Machine-learning estimates, not calculations

Compound	Method	Remark	Work of separation W_sep [J/m^2]
P-6m2 MoP(10-10) on Fm-3m Ni(100)	surrogate r2SCAN+rVV10	-	4.27
Fd-3m LuIr2(110) on Pnma GaO2H(100)	surrogate r2SCAN+rVV10	this method failed a lab check: work of separation	1.83
Pm-3m NdCd(100) on C2/m Ga2O3(100)	surrogate r2SCAN+rVV10	this method failed a lab check: work of separation	1.8
Ta2Se(001)/CaF2(111) junction	surrogate r2SCAN+rVV10	this method failed a lab check: work of separation	0.34
ScNi2(100)/SrZrN2(10-14) junction	surrogate r2SCAN+rVV10	this method failed a lab check: work of separation	2.52
Ce(111) on PdSi(111) (MnP structure)	surrogate r2SCAN+rVV10	this method has passed no lab check, and failed one on pairs that react	2.95
BaF2(111)/CrI3(0001) junction	surrogate r2SCAN+rVV10	-	0.21
Pa-3 PdSb2(100) on Pm-3m SrTl(100)	surrogate r2SCAN+rVV10	-	1.64
Cd(10-11)/AlSb(110) junction	surrogate r2SCAN+rVV10	this method failed a lab check: work of separation	0.94
Pm-3m ScRh3(100) on Cmc21 SrBi2Ta2O9(100)	surrogate r2SCAN+rVV10	this method failed a lab check: work of separation	2.89
Cu3Al(001)/ZrAl3(001) junction	surrogate r2SCAN+rVV10	-	2.97
film of Mg(0001) on BeAl2O4(101)	surrogate r2SCAN+rVV10	this method failed a lab check: a work of adhesion's change between two substrates	1.25
Nb3Au(110)/GeS(001) junction	surrogate r2SCAN+rVV10	this method failed a lab check: work of separation	3.21
Pnma TiB(001) on P4/nmm InBi(001)	surrogate r2SCAN+rVV10	-	2.04
TiGa3(001)/ErMg(111) junction	surrogate r2SCAN+rVV10	-	2.7
LiPd(10-10)/BaNbO3(100) junction	surrogate r2SCAN+rVV10	-	2.1
Mg(10-10)/W2B(211) junction	surrogate r2SCAN+rVV10	-	2.93
NbIr3(111)/YP(100) junction	surrogate r2SCAN+rVV10	-	2.72
Cmcm Ca3VN3(010) on I-42d SiO2(101)	surrogate r2SCAN+rVV10	-	2.12
Tc(0001)/MgGeP2(001) junction	surrogate r2SCAN+rVV10	this method failed a lab check: work of separation	2.96
FeSn(0001)/Na3Sb(10-10) junction	surrogate r2SCAN+rVV10	this method failed a lab check: work of separation	0.72
Na(110)/Ti3O(0001) junction	surrogate r2SCAN+rVV10	-	1.31
Nb3B4(001)/Bi2O2Se(101) junction	surrogate r2SCAN+rVV10	this method failed a lab check: work of separation	2.9
LaBi(100)/MgAu(110) junction	surrogate r2SCAN+rVV10	-	1.32
P-62m CaAgAs(10-10) on Fm-3m Ar(111)	surrogate r2SCAN+rVV10	-	0.15
LuMg(110)/YbHg(111) junction	surrogate r2SCAN+rVV10	-	2.05
Co2Si(101)/Cu(100) junction	surrogate r2SCAN+rVV10	-	3.55
I4/mmm TiAl3(001) on Fm-3m Be2C(111)	surrogate r2SCAN+rVV10	this method failed a lab check: work of separation	2.02
FePt(101)/RuB2(100) junction	surrogate r2SCAN+rVV10	-	3.88
Sr2Ru3O10(10-1)/CaS(100) junction	surrogate r2SCAN+rVV10	this method failed a lab check: work of separation	1.11
LuRh2(100)/ThTe(100) junction	surrogate r2SCAN+rVV10	-	4.58
Mo2GaC(0001)/MnIr(110) junction	surrogate r2SCAN+rVV10	-	5.31